Estimates from a network trained on simulations for materials that may not exist (not calculations)

ML-r²SCAN+rVV10 with HSE06 band edges run on R-3m CaCN2(01-12) on Pmc21 AlInN2(010) [wurtzite (10-10)], fit 2 finished: valence offset (film less substrate) = -0.36 eV
ML-r²SCAN+rVV10 with HSE06 band edges run on monoclinic YTaO₄(001)/tetragonal AgLaOS(001) heterostructure finished: valence offset (film less substrate) = -3.95 eV
ML-r²SCAN+rVV10 with HSE06 band edges run on cubic ZnSe(110)/tetragonal ZnSiAs₂(110) heterostructure finished: valence offset (film less substrate) = -0.90 eV
ML-r²SCAN+rVV10 with HSE06 band edges run on F-43m CdS(100) on Pnnm RuSb2(110) finished: valence offset (film less substrate) = -1.08 eV
ML-r²SCAN+rVV10 with HSE06 band edges run on hexagonal Zr₂N₂S(0001)/orthorhombic Sn₂S₃(101) heterostructure finished: valence offset (film less substrate) = -0.53 eV
ML-r²SCAN+rVV10 with HSE06 band edges run on cubic Mg₂Sn(110)/cubic GaSb(110) heterostructure finished: valence offset (film less substrate) = 0.30 eV
ML-r²SCAN+rVV10 with HSE06 band edges run on trigonal Pr₂O₂Se(011̄1)/cubic Si(100) heterostructure, coincidence cell 2 (remark: 4f levels left out) finished: valence offset (film less substrate) = -1.52 eV
ML-r²SCAN+rVV10 with HSE06 band edges run on rhombohedral RbLaS₂(101̄4)/cubic BaF₂(110) heterostructure finished: valence offset (film less substrate) = 4.38 eV
ML-r²SCAN+rVV10 with HSE06 band edges run on P-3m1 MgAl2C2(0001) on R-3m RbLaO2(10-14) finished: valence offset (film less substrate) = 2.94 eV
ML-r²SCAN+rVV10 with HSE06 band edges run on cubic SrS(100)/cubic AlAs(111)A heterostructure finished: valence offset (film less substrate) = -1.85 eV
ML-r²SCAN+rVV10 with HSE06 band edges run on F-43m CdS(110) on Fd-3m Ge(110), fit 2 finished: valence offset (film less substrate) = -2.01 eV
ML-r²SCAN+rVV10 with HSE06 band edges run on P43212 ZnP2(001) on P-3c1 Mg4Ta2O9(0001) finished: valence offset (film less substrate) = 2.59 eV
ML-r²SCAN+rVV10 with HSE06 band edges run on cubic Cu₃VSe₄(110)/trigonal BaMg₂P₂(0001) heterostructure finished: valence offset (film less substrate) = -0.23 eV
ML-r²SCAN+rVV10 with HSE06 band edges run on tetragonal K₂PtCl₄(111)/cubic Ge(110) heterostructure, coincidence cell 2 finished: valence offset (film less substrate) = -2.37 eV
ML-r²SCAN+rVV10 with HSE06 band edges run on P61 In2Se3(10-10) on Pmn21 AgCu2PS4(110) finished: valence offset (film less substrate) = -0.38 eV
ML-r²SCAN+rVV10 with HSE06 band edges run on rhombohedral Al₂O₃(011̄2)/monoclinic MnPS₃(001) heterostructure finished: valence offset (film less substrate) = -1.17 eV